Surrogate-model predictions

Crystal	Functional	Separation work [J/m2]
cubic LaZn(110) on tetragonal Ta2Se(001)	ML-predicted r2SCAN+rVV10	1.13